Surrogate-model predictions

{"compound": "monoclinic HfO2", "system": "nearest-neighbor pair of an extra, interstitial O atom and Y substituting for Hf", "method": "ML-estimated HSE06", "remark": "shallow levels aren't counted", "energy of the +1/0 transition above the valence band top [eV]": 1.2}
{"compound": "4H-SiC", "space_group": "P63mc", "system": "B in place of one Si atom next to W in place of one C atom", "method": "ML-HSE06", "remark": "shallow levels aren't counted", "transition level above valence band (+1/0) [eV]": 2.39}
{"compound": "monoclinic ZrO2", "space_group": "P21/c", "system": "interstitial copper beside substitutional germanium on the zirconium sublattice", "method": "surrogate HSE06", "remark": "shallow levels aren't counted", "transition level above valence band (+3/+2) [eV]": 0.46}
{"compound": "cuprite Cu2O", "system": "first-neighbour pair formed by Mn at a site normally held by Cu and the Ge-on-Cu substitution", "method": "estimated HSE06", "remark": "shallow levels aren't counted", "transition level above valence band (+2/+1) [eV]": 0.84}
{"compound": "α-SnO", "system": "complex of boron replacing a tin atom and substitutional silicon on the tin sublattice", "method": "surrogate HSE06", "remark": "shallow levels aren't counted", "transition level above valence band (+1/0) [eV]": 0.43}
{"compound": "α-quartz SiO2", "system": "C_O-Nb_Si complex", "method": "estimated HSE06", "remark": "shallow levels aren't counted", "transition level above valence band (+1/0) [eV]": 2.83}
{"compound": "zinc-blende InP", "system": "Ge on In's site next to N on P's site", "method": "ML-HSE06", "remark": "shallow levels aren't counted", "energy of the +1/0 transition above the valence band top [eV]": 1.3}
{"compound": "InGaZnO4", "space_group": "P2/m", "system": "Zn occupying one Ga site paired with a single B atom replacing Ga at nearest-neighbour distance, an ordered alloy", "method": "ML-estimated HSE06", "remark": "shallow levels aren't counted", "energy of the +1/0 transition above the valence band top [eV]": 0.3}